Approximate values from a learned model for known or invented materials (not first-principles results).

formula & space group & functional & imaginary relative permittivity (2nk) at 633 nm \\
\hline
ordered Rb0.25Na0.75Hg & Pmma & ML-r²SCAN & 8.3 \\
Mg3HfTa & P63mc & ML-r²SCAN & 21.4 \\
TaIr2Ge & P4/mmm & ML-r²SCAN & 21.6 \\
Hf2TiC3 & P-3m1 & ML-r²SCAN & 14.9 \\
La3Sc6Mn3Nb3Al2 & Cmcm & ML-r²SCAN & 22.1 \\
Sc3CoB7 & Cmcm & ML-r²SCAN & 14.3 \\
Ta4BSb2 & Pbam & ML-r²SCAN & 21.6 \\
Fe5Si2Te2 & P42/m & ML-r²SCAN & 18.9 \\
ReIrSi2 & P21 & ML-r²SCAN & 11.6 \\
K4MgIr2Cu & P-6m2 & ML-r²SCAN+rVV10 & 8.9 \\
SrPd4Bi12 & Im-3 & ML-r²SCAN+rVV10 & 22.7 \\
Mg2NiZn & Cmcm & ML-r²SCAN & 23.1 \\